At the ML model of a dielectric-dependent hybrid + spin-orbit coupling level, the sodium tantalate/Sr₀.₅Pb₀.₅TiO₃ interface on a (001) NaTaO₃ substrate (remark: this method failed a lab check) shows a valence band offset (NaTaO₃ relative to Sr₀.₅Pb₀.₅TiO₃) of -1.6 eV. According to ML-DFT (r2SCAN), Sr₉Sc₂In₃P₃N₁₆ (I4̄) has a shear elastic modulus of 51 GPa. At the ML model of the study of a defect (r2SCAN, against HSE06's band edges) level, a phosphorus interstitial defect (Pᵢ) in lanthanum gallium oxide (La₃GaO₆) (R3̄) (remark: further charges may be stable) shows a defect formation energy for a midgap Fermi level, minimized over the allowed atomic chemical potentials of 3.4 eV. According to ML-DFT (r2SCAN), a neutral tin vacancy (VSn) in ordered Ge₀.₅Sn₀.₅O₂ (P1̄) (at the Sn-rich extreme) has an E_f of 11.3 eV. According to ML-r2SCAN+rVV10, melt-quenched amorphous Bi₅₈Ga₁₂Se₃₀ (remark: a learned potential made the glass) has a formation energy per atom of -0.2 eV/atom. According to ML-DFT (r2SCAN), a (101)-oriented surface of TaW₂GeSn₅ (C2) has a surface energy γ of 1.1 J/m^2. According to ML-r2SCAN+rVV10 on a learned potential's paths, sulfur vacancy migration in Fe₄C₁₃O₁₂S₄ (P1̄) (ion charge: 2, path: the easiest) has an E_mig of 1.1 eV. At the ML-DFT (r2SCAN) level, a (111̄)-oriented surface of intermetallic Mn₃FeNi₆ (C2/m) shows a vacuum work function of 4.1 eV. According to ML-DFT (r2SCAN), a neutral nitrogen vacancy (VN) in hafnium nitride (Hf₄N₃) (C2/m) (at the N-rich extreme) has an E_f of 3.7 eV. According to ML-DFT (r2SCAN), the Tl₃Ir–amorphous silica interface (remark: a learned potential made the glass) has an unrelaxed W_ad of 0.1 J/m^2. According to ML-r2SCAN+rVV10, Li2HfH7C6I7 (Fmm2) has an average electron effective mass of 3 mₑ. At the ML-hybrid DFT (HSE06) level, a neutral oxygen vacancy (VO) in calcium titanium oxide (CaTiO₃) (R3̄) (at the O-rich extreme) shows an E_f of 6.2 eV. According to ML-r2SCAN+rVV10 with HSE06 band edges, I41/a BaWO4(001) on F-43m SiC(100) has a valence band offset (BaWO₄ relative to SiC) of -3.5 eV. At the ML-r2SCAN+rVV10 level, C₈H₅AsO (P2₁/c) shows an average electron effective mass of 4 mₑ. According to an ML model of a learned potential, melt-quenched amorphous Si₁₉Ga₁₀Se₇₁ has a density of 3.6 g/cc. At the ML model of a dielectric-dependent hybrid + spin-orbit coupling level, β-Al0.75Ga1.25O3/β-Al1.5Ga0.5O3 on β-Al1.5Ga0.5O3(−201) (remark: this method failed a lab check) shows a valence band offset (β-Al₀.₇₅Ga₁.₂₅O₃ relative to β-Al₁.₅Ga₀.₅O₃) of 0.3 eV. According to ML-DFT (r2SCAN), K₄MgSi₂Se₆ (C2) (remark: without LO-TO splitting) has a highest Γ-point phonon frequency of 514 cm^-1. At the ML-HSE06 + spin-orbit coupling level, the aluminum antimonide/In₀.₂₅Al₀.₃₁₂₅Ga₀.₄₃₇₅Sb interface on a (110) InSb substrate (remark: this method failed a lab check) shows a conduction band offset (In₀.₂₅Al₀.₃₁₂₅Ga₀.₄₃₇₅Sb relative to AlSb) of -0.5 eV. At the ML-r2SCAN+rVV10 level, R3̄c neodymium aluminate (112̄0) on P6₃/mmc molybdenum diselenide (0001) (remark: this method failed a lab check) shows a work per unit area to separate the interface into two free surfaces of 0.4 J/m^2. According to ML-r2SCAN+D3, melt-quenched amorphous Sb₃₇Ge₅Se₂₇S₃₁ (remark: a learned potential made the glass) has a formation energy per atom of -0.2 eV/atom. According to ML-r2SCAN+rVV10, calcium palladium nickel antimonide (Ca₂Pd₃NiSb₄) (P4̄m2) has a ΔE_f of -0.7 eV/atom. At the ML-r2SCAN+rVV10 level, C₂₀H₂₈MgRb₂O₂₆ (C2/m) shows a shear elastic modulus of 10 GPa. At the ML-DFT (r2SCAN) level, intermetallic Mn₂In₁₅Pd₂ (P6₃/m) shows a B_0 of 57 GPa. At the ML-DFT (r2SCAN) level, the rhenium monosilicide–aluminum nitride (0001) interface shows a specific interfacial energy of 2.3 J/m^2.